{"formula": "NbTaB₄", "sg": "#71", "xc": "ML-r²SCAN", "unscreened plasma frequency [eV]": 8.1}
{"formula": "VAl₂Rh₄Ca", "sg": "#166", "xc": "ML-r²SCAN", "unscreened plasma frequency [eV]": 2.5}
{"formula": "SrNiSn", "sg": "P4/nmm", "xc": "ML-r²SCAN", "unscreened plasma frequency [eV]": 3.8}
{"formula": "SbSn₂N₄", "sg": "#43", "xc": "ML-r²SCAN+rVV10", "unscreened plasma frequency [eV]": 2.2}
{"formula": "Ba3IrIn3", "sg": "C2/m", "xc": "ML-r²SCAN", "unscreened plasma frequency [eV]": 2.4}
{"formula": "BiTi₃Te", "sg": "#11", "xc": "ML-r²SCAN", "unscreened plasma frequency [eV]": 1.6}
{"formula": "VScTmAsCN", "sg": "#129", "xc": "ML-r²SCAN", "unscreened plasma frequency [eV]": 3.1}
{"formula": "Pd₂RhFe", "sg": "#59", "xc": "ML-r²SCAN", "unscreened plasma frequency [eV]": 4.7}